At the ML-r2SCAN+rVV10 level, a neutral vacant Se site (Va_Se) in orthorhombic ZrSc2Se5 (Pnma, orthorhombic) (Se-rich) shows a formation energy of 3.09 eV.

According to ML-HSE06, rhombohedral GaNa9Ge6O18 (R3c, rhombohedral) has a predicted VBM–CBM gap of 4.86 eV.

According to ML-HSE06, tetragonal Y2NiO6 (P4_2/mnm, tetragonal) has a predicted VBM–CBM gap of 1.55 eV.

According to ML-r2SCAN, triclinic Hg2MgBaF8 (P-1, triclinic) has a ΔHf of -2.78 eV/atom.

According to ML-r2SCAN, gallium arsenide (001) contacted by Nb5Sb4 has an interface energy E_int of 0.90 J/m2.

According to ML-r2SCAN+rVV10 with HSE06 band edges, monolayer bismuth oxybromide/aluminum(110) (remark: this method failed a lab check) has an n-type barrier height of -0.51 eV.

At the ML-r2SCAN level, orthorhombic SmSb3O9 (I222, orthorhombic) (remark: 4f levels left out) shows a predicted VBM–CBM gap of 2.28 eV.

At the ML-r2SCAN with HSE06 band edges level, AlGaSb2(001) contacted by TiRu (remark: this method failed a lab check) shows an n-type barrier height of 0.54 eV.

At the ML model of the study of a defect (r2SCAN, against HSE06's band edges) level, an O interstitial (O_i) in monoclinic SnAl4O8 (C2/m, monoclinic) (remark: further charges may be stable) shows a defect formation energy (DFE) with EF at the center of the band gap, under defect-favoring growth conditions of 3.03 eV.

According to ML-r2SCAN+rVV10, non-crystalline Hf0.59Mg0.41O1.237N0.236 (remark: a learned potential made the glass) has a tensile modulus of 145 GPa.

According to ML-r2SCAN+rVV10, the (10-11) facet of rhombohedral CaAg4Br6 (R-3c, rhombohedral) has a surface energy per unit area of 0.30 J/m2.

At the ML-r2SCAN+rVV10 level, the (100) surface of CuRbBr4 (P212121) shows a valence band maximum below the vacuum level of 6.52 eV.